ML-r2SCAN predicts that a-SiO<sub>2</sub> with a crystalline MoTi metal gate (remark: a learned potential made the glass; this method failed a lab check) has an effective work function of 3.96 eV.